Formula, Space group, System, Theory, Remark, Result
Fm-3m KCl(110) on Fd-3m MgSc2S4(110), -, -, ML-r2SCAN+rVV10, this method failed a lab check, work of separation 0.53 J/m²
strontium yttrium ruthenate (Sr2YRuO6), P21/c, "(10-1) surface, from the bulk band edges", ML-DFT-r2SCAN, -, ionization energy 5.29 eV
amorphous SiO2/HfO2 interface modified by an oxide layer of 75 at.% Sc and 25 at.% V on a cation basis, -, -, ML-DFT-r2SCAN, a learned potential made the glass; this method failed a lab check; the HfO2 is largely crystalline, threshold shift -0.151 V
Ti(0001) on CaMoO4(112) (scheelite structure), -, -, ML-r2SCAN+rVV10, this method failed a lab check, work of separation 3.51 J/m²
C9H19AlN2, Pmmn, Nd dopant on a H site, ML-r2SCAN with HSE06 band edges, further charges may be stable; 4f levels left out, transition level above valence band (0/-1) 4.13 eV
amorphous Sb68Ta22Zr10 oxynitride with 6% N, -, -, ML-DFT-r2SCAN, a learned potential made the glass, formation energy -2.03 eV/atom
Hf5 P10 U4, P-1, (-111) surface, ML-DFT-r2SCAN, -, work function 3.91 eV
amorphous Si0.6Ti0.4O2 on InP, -, -, ML-r2SCAN with hybrid band edges, a learned potential made the glass; this method failed a lab check, electron barrier 2.33 eV